Approximate values: calculated results with some random noise added.

The valence band offset ΔE$_{v}$ (positive if lower in the top layer) obtained with approximate r²SCAN+rVV10 with HSE06 band edges for 1L-PtSSe/1L-WSeTe (remark: this method failed a lab check: barrier for holes) is about 1.10 eV.
At the approximate HSE06 + SOC level, the valence band offset ΔE$_{v}$ (positive if lower in the second layer) for the Ge/Ge$_{0.8125}$Si$_{0.1875}$ interface, strained to Si$_{0.25}$Ge$_{0.75}$ (001) is about 0.3 eV.
If you need the bulk-to-site segregation energy for S for Si in plane 4 (site 3, with 2 Ge and 2 Si as neighbours) at a contact of amorphous Ti0.50(Si,Ge)0.50 on Si0.5Ge0.5, wide sample 3, approximate HSE06 + SOC gives about -1.02 eV.
The E$_{CBM}$ - E(0/-) that approximate HSE06 assigns to the S$_{\mathrm{N}}$–Zn$_{\mathrm{Al}}$ complex in AlN (remark: at or just beyond a band edge in HSE06) is -0.41 eV.
[approximate HSE06] The donor ionization energy (+/0) for Hf on In's site next to Zn on In's site in bixbyite In2O3 (Ia-3) is 1.91 eV.
What does approximate r²SCAN+rVV10 with HSE06 band edges give for the valence band offset ΔE$_{v}$ (positive if lower in the substrate) of a cubic PbTe (110)/trigonal Si$_{3}$N$_{4}$ (10$\bar{1}$0) junction? about 2.11 eV.
The approximate HSE06 binding energy (neutral pair from neutral constituents, energy released on pairing) for the Ge$_{\mathrm{Si}}$–Si$_{\mathrm{N}}$ complex in β-Si$_{3}$N$_{4}$ (P6$_{3}$/m, No. 176) (remark: Ge_Si–Si_N(0) can rearrange into a lower defect; Ge_Si–Si_N can rearrange into a lower defect) is about 1.5 eV.
Within approximate HSE06, the binding energy ((F$_{\mathrm{O}}$–Li$_{\mathrm{Zn}}$)$^{•}$ from F$_{\mathrm{O}}^{•}$ + Li$_{\mathrm{Zn}}^{×}$, energy released on pairing) for F on O's site next to Li on Zn's site in InGaZnO4 (P2/m, an ordered alloy) comes to about 0.25 eV.
We consider hexagonal MoP (10$\bar{1}$0) with a cubic Mo$_{3}$Ga (100) overlayer, for which the approximate r²SCAN+rVV10 interfacial work of separation is 3.9 J/m2.
Approximate r2SCAN | diffusion of Pt-site Ge via Pt vacancies in Pt | diffusion activation energy Q | 1.32 eV
The approximate r2SCAN result for the impurity segregation energy (interface minus bulk AlAs) of B replacing Al or Ga at the interface of AlAs grown on GaAs(001) (areal density 1.56 × 10¹⁴ cm⁻²) is -0.2 eV.
In the approximate HSE06 description of the Te$_{\mathrm{Si}}$–C$_{\mathrm{i}}$ complex in Si (remark: the host may rearrange around Te_Si–C_i(0)), the binding energy (neutral pair from neutral constituents, energy released on pairing) is about 1.1 eV.
The value we adopt for the approximate HSE06 binding energy (neutral pair from neutral constituents, energy released on pairing) of the Mg$_{\mathrm{Ga}}$–V$_{\mathrm{As}}$ complex in GaAs (remark: v_As can rearrange into a lower defect) is 2.18 eV.
What does approximate r2SCAN give for the interfacial segregation energy (Ge bulk reference) of Be in place of Ge or Si at the interface of Si0.5Ge0.5 on Ge(001) (1.55×10¹⁴ per cm²) (remark: the alloy is an ordered stand-in)? about 0.15 eV.
Approximate HSE06 predicts the relative solute energy in bulk Si$_{0.5}$Ge$_{0.5}$ (solute in bulk Si taken as zero) for Na as an interstitial at the interface of Si0.5Ge0.5 on Si(111) (1.95×10¹⁴ per cm²) (remark: the alloy is an ordered stand-in) to be -0.4 eV.
